Estimates, from a fitted model

The standard ML-estimated bulk modulus K of Dy2Si4As6C is 58 GPa.
The standard ML-estimated bulk modulus K of MnTeS4 is 43.0 GPa.
The standard ML-estimated bulk modulus K of Dy2SbPbBrO5 is 63 GPa.
The standard ML-estimated bulk modulus K of MgV2Pb3O9 is 69 GPa.
The standard ML-estimated bulk modulus K of CsTiPO5 is 76 GPa.
The standard ML-estimated bulk modulus K of GdTlGe is 80 GPa.